Estimates, from a fitted model

Columns: ML-estimated volume per atom [Å³/atom]; ML-estimated highest zone-center phonon frequency [cm-1]; ML-estimated bulk modulus [GPa]; ML-estimated melting point [kelvins]; ML-estimated total thermal conductivity [W/(m K)]
IrO$_6$PtSr is 13.92, 675, 92, 1423, 6.2
BrO$_2$V is 17.58, 940, 27.3, 698, 2.98
Na2CdH4S1.8Te0.2O10 is 10.82, 2562, 39.3, 803, 1.30
B$_5$CsGd$_4$Na$_2$O$_{15}$ is 13.05, 1309, 84, 1564, 1.84
F$_6$Fe$_2$Na$_2$O is 12.42, 676, 61, 1009, 2.87
CoMn$_2$O$_6$W is 11.21, 774, 144, 1633, 2.55
ClFeH$_8$OPd$_4$S is 10.78, 1793, 59, 721, 4.21
K$_2$Mn$_2$O$_{13}$Ta$_4$ is 12.90, 895, 138, 1827, 2.30
Cl$_9$K$_2$W$_3$ is 26.5, 356, 15.0, 643, 1.43
NaSrF3 is 14.97, 375, 55, 1306, 2.86
INa$_4$P$_{21}$ is 23.7, 556, 21.7, 760, 2.01
NaTaTeO6 is 12.75, 852, 95, 1509, 4.22
CsSc6Cu is 27.0, 248, 39.2, 1217, 2.94
Ge$_{19}$W$_{15}$ is 15.17, 285, 209, 1847, 14.7
H$_4$MgN$_4$O$_{10}$Pb is 11.55, 2316, 26.3, 535, 1.16
RbTbSiS4 is 25.6, 543, 27.6, 1371, 1.16
H$_4$O$_6$OsRb$_2$ is 13.59, 2487, 24.2, 643, 1.18
Y4Zn5Ge6 is 19.37, 243, 82, 1453, 14.9
Co$_3$CsF$_{12}$Sr is 14.82, 640, 37.2, 946, 1.33
C$_{10}$H$_8$Cl$_2$I$_2$Si$_2$Pd is 16.00, 3233, 9.6, 520, 2.26
AuCd$_5$ (space group No. 216) is 20.8, 148, 65, 671, 55
SmTe$_3$Yb is 31.7, 158, 48.7, 1599, 0.81
Ag2Se4O11 (space group P-1) is 14.34, 891, 32.3, 612, 1.27
K$_2$Zn$_{0.85}$Mn$_{0.15}$F$_4$ is 15.73, 473, 48.0, 1029, 1.84
B$_6$Cu$_2$GeMnN$_6$Se$_5$ is 16.28, 1428, 60, 1119, 4.90
Sc$_{0.8}$Fe$_{0.2}$BiO$_3$ is 13.56, 710, 107, 1500, 1.88
EuH$_2$RbS$_2$Y is 21.8, 855, 39.1, 1366, 1.98
Ca$_2$Ce$_4$O$_{10}$Te is 15.60, 655, 103, 2148, 1.76
CuRh$_2$Se$_2$Te$_2$ is 20.8, 248, 88, 1171, 3.42
Y10CoAl3 is 27.2, 233, 53, 1274, 1.10
Ge$_2$H$_4$Mn$_2$S$_9$ is 19.28, 1401, 30.9, 865, 2.22
MgMnSb is 21.3, 244, 44.1, 1234, 3.02